# Surrogate-model predictions for known or invented materials

When migration of the O interstitial in Ca2O5Sc2 [Pnnm] (ion charge: 1, path: the easiest) is calculated with ML-r2SCAN on a learned potential's paths, the migration barrier is 0.9 eV. When vacancy-mediated Mo self-diffusion in K2Mo3O12Th [C2/c] (ion charge: 2, path: the easiest) is calculated with ML-r2SCAN on a learned potential's paths, the migration barrier is 2.0 eV.